ML estimates for possibly hypothetical materials (not calculations):

At the ML-r²SCAN+U level, a neutral vacancy on the oxygen sublattice in Li12MnO7 in Pnma (O-rich) shows a ΔEf of 6.65 eV.